Estimated by a model fitted to DFT

| Compound | Functional | Remark | Ideal work of separation [J/m2] |
|---|---|---|---|
| P63/mmc AuSn(10-11) on I4/mmm MoSi2(110) | ML-estimated r2SCAN+rVV10 | - | 2 |
| TiSi₂(010) (Fddd)/CdS(0001)B (P6₃mc) | ML-estimated r2SCAN+rVV10 | this method failed a lab check: work of separation | 1.11 |
| Ta₂C(011̄1) (P3̄m1)/Ba₂In₂O₅(100) (Ima2) | ML-estimated r2SCAN+rVV10 | this method failed a lab check: work of separation | 2.85 |
| FeAl₆(001) (Cmcm)/Y₃TaO₇(110) (C222₁) | ML-estimated r2SCAN+rVV10 | this method failed a lab check: work of separation | 1.73 |
| ZrTe₂(0001) (P3̄m1)/Ni₃N(0001) (P6₃22) | ML-estimated r2SCAN+rVV10 | - | 1.55 |
| P-3m1 HfS2(0001) on Pa-3 ZnSe2(100) | ML-estimated r2SCAN+rVV10 | - | 0.27 |
| Sn(100) (I4₁/amd)/ScNiSb(110) (F4̄3m) | ML-estimated r2SCAN+rVV10 | this method failed a lab check: work of separation | 1.46 |
| Fm-3m YH2(111) on Fm-3m Al(111) | ML-estimated r2SCAN+rVV10 | - | 1.53 |
| P6/mmm LaZn5(10-10) on Pm-3m VRh3(100) | ML-estimated r2SCAN+rVV10 | - | 3.95 |
| C2/m TaTe2(20-1) on I4/mcm Mo2B(101) | ML-estimated r2SCAN+rVV10 | - | 1.75 |
| NaMgF₃(101) (Pnma)/CaO(100) (Fm3̄m) | ML-estimated r2SCAN+rVV10 | - | 0.76 |
| ScAlO₃(100) (Pnma)/BaSnF₆(101̄0) (R3̄) | ML-estimated r2SCAN+rVV10 | - | 0.85 |
| film of Sc(0001) on Li₃PO₄(010) | ML-estimated r2SCAN+rVV10 | this method failed a lab check: a work of adhesion's change between two substrates | 0.9 |
| I4/mcm CoSn2(100) on I4/m Ti4O5(100) | ML-estimated r2SCAN+rVV10 | - | 1.77 |
| Ti₂GaC(0001) (P6₃/mmc)/TiTe₂(0001) (P3̄m1) | ML-estimated r2SCAN+rVV10 | - | 2.41 |
| Ru₂Si(100) (Pnma)/TaP(103) (I4₁md) | ML-estimated r2SCAN+rVV10 | - | 4.31 |
| PdGe(101) (Pnma)/InGaN₂(110) (Pmc2₁) [wurtzite (10-10)] | ML-estimated r2SCAN+rVV10 | this method failed a lab check: work of separation | 1.89 |
| film of Sb(0001) on corundum-structured Al₂O₃(112̄0) | ML-estimated r2SCAN+rVV10 | this method failed a lab check: a work of adhesion's change between two substrates | 0.33 |
| TiH₂(101) (I4/mmm)/Ni₃N(0001) (P6₃22) | ML-estimated r2SCAN+rVV10 | - | 3.25 |
| RuB₂(110) (Pmmn)/Pt(111) (Fm3̄m) | ML-estimated r2SCAN+rVV10 | - | 4.43 |
| P4/mbm Ta3B2(111) on P63/mmc NiSb(0001) | ML-estimated r2SCAN+rVV10 | - | 4.27 |
| film of Na(110) on CeO₂(110) | ML-estimated r2SCAN+rVV10 | this method failed a lab check: a work of adhesion's change between two substrates | 1.2 |
| Ibam Ti6Ge5(010) on Fddd RuAl2(101) | ML-estimated r2SCAN+rVV10 | this method failed a lab check: work of separation | 3.14 |
| P42/mnm Ti2N(110) on Fm-3m Al(110) | ML-estimated r2SCAN+rVV10 | - | 3.54 |
| C2/m Nb6C5(11-1) on Pm-3m SmRh(100) | ML-estimated r2SCAN+rVV10 | - | 3.94 |
| YH₂(111) (Fm3̄m)/CuRhO₂(101̄4) (R3̄m) | ML-estimated r2SCAN+rVV10 | this method failed a lab check: work of separation | 3.8 |
| CuAu(101) (P4/mmm)/TaAs(001) (I4₁md) | ML-estimated r2SCAN+rVV10 | - | 3.73 |
| Pt(100) (Fm3̄m)/V₃Sb(110) (Pm3̄n) | ML-estimated r2SCAN+rVV10 | - | 6.77 |
| CdS(100) (F4̄3m)/Ba₂BiSbO₆(011̄2) (R3̄) | ML-estimated r2SCAN+rVV10 | - | 1.01 |
| RuB₂(100) (Pmmn)/Ni₃N(112̄1) (P6₃22) | ML-estimated r2SCAN+rVV10 | - | 4.04 |
| Pbcn W2C(111) on P21/m Zn3Mo2O9(101) | ML-estimated r2SCAN+rVV10 | this method failed a lab check: work of separation | 2.03 |
| Hf₅Si₃(0001) (P6₃/mcm)/Ti₂AlN(0001) (P6₃/mmc) | ML-estimated r2SCAN+rVV10 | - | 4.49 |